## Ir (Fm-3m, cubic), dilute Pd impurity
ML-r2SCAN results
solution energy relative to the elemental solute: 0.6 eV

## Be5Si2P6 (Pbam)
ML-r2SCAN results
estimated band-gap energy: 0.6 eV